A fitted model's guesses for known or invented materials (not calculations)

[an ML model of a dielectric-dependent hybrid with spin–orbit coupling] NaTa0.75Nb0.25O3/BaZr0.75Ge0.25O3 heterostructure on SrHf0.5Sn0.5O3(001) (remark: this method failed a lab check): band offset CBM(BaZr0.75Ge0.25O3) − CBM(NaTa0.75Nb0.25O3) = 1.55 eV
[an ML model of a dielectric-dependent hybrid with spin–orbit coupling] Ca0.5Pb0.5SnO3/NaSbO3 heterostructure on LaScO3(001) (remark: this method failed a lab check): band offset CBM(NaSbO3) − CBM(Ca0.5Pb0.5SnO3) = -1.78 eV
[an ML model of a dielectric-dependent hybrid with spin–orbit coupling] BaHf0.25Ti0.75O3/KNbO3 heterostructure on LaInO3(001) (remark: this method failed a lab check): band offset CBM(KNbO3) − CBM(BaHf0.25Ti0.75O3) = -0.47 eV
[an ML model of a dielectric-dependent hybrid with spin–orbit coupling] β-Al0.25Ga1.75O3/β-Ga2O3 on β-Al0.25In0.25Ga1.5O3(−201) (remark: this method failed a lab check): band offset CBM(β-Ga2O3) − CBM(β-Al0.25Ga1.75O3) = -0.16 eV
[an ML model of a dielectric-dependent hybrid with spin–orbit coupling] β-AlIn0.5Ga0.5O3/β-Al0.75In0.5Ga0.75O3 heterostructure on β-Ga2O3(010) (remark: this method failed a lab check): band offset CBM(β-Al0.75In0.5Ga0.75O3) − CBM(β-AlIn0.5Ga0.5O3) = -0.08 eV
[an ML model of a dielectric-dependent hybrid with spin–orbit coupling] Sr0.5Ca0.5SnO3/SrTiO3 heterostructure on KTaO3(001) (remark: this method failed a lab check): band offset CBM(SrTiO3) − CBM(Sr0.5Ca0.5SnO3) = -0.28 eV
[an ML model of a dielectric-dependent hybrid with spin–orbit coupling] β-Al1.25In0.25Ga0.5O3/β-(Al0.25Ga0.75)2O3 heterostructure on β-In0.5Ga1.5O3(001) (remark: this method failed a lab check): band offset CBM(β-Al0.5Ga1.5O3) − CBM(β-Al1.25In0.25Ga0.5O3) = -0.32 eV
[an ML model of a dielectric-dependent hybrid with spin–orbit coupling] LaScO3/PbSnO3 heterostructure on PbZrO3(001) (remark: this method failed a lab check): band offset CBM(PbSnO3) − CBM(LaScO3) = -2.54 eV